# Neural-network predictions for known or invented materials (not first-principles results)

crystal & method & interfacial energy γ [J/m^2] \\
\hline
NbO on β-Ga2O3(-201) & ML-r²SCAN & -2.6 \\
Eu on Ga2AsSb(110) & ML-r²SCAN & -2.9 \\
Nb3In on H-terminated diamond(001) & ML-r²SCAN & 1.7 \\
PtSn on an InAs(110) substrate & ML-r²SCAN & 0.7 \\
Fe3Sn on AlGaN2(10-10) & ML-r²SCAN & 2.7 \\
Ta$_2$Se on an InAlAs$_2$(001) substrate & ML-r²SCAN & 0.3 \\
WC on a Ga$_2$AsSb(001) substrate & ML-r²SCAN & 2.6 \\
PdH on an AlP(001) substrate & ML-r²SCAN & -0.1 \\
Zr$_3$Ir on a 6H-SiC(000-1) substrate & ML-r²SCAN & 0.6 \\
Nb on a H-terminated diamond(100) substrate & ML-r²SCAN & 2.5 \\
RhSi on a 4H-SiC(0001) substrate & ML-r²SCAN & 1.7 \\
Pt$_2$Te$_3$ on a GaN(000-1) substrate & ML-r²SCAN & 1.6 \\
Pt2Sn3 on Ge(001) & ML-r²SCAN & 0.7 \\
Ta$_2$Ni on a c-BN(110) substrate & ML-r²SCAN & 3.6 \\
ZrRh$_3$ on a N-terminated diamond(110) substrate & ML-r²SCAN & 5.0 \\
Ti$_5$Si$_3$ on a ZnSe(001) substrate & ML-r²SCAN & 0.4 \\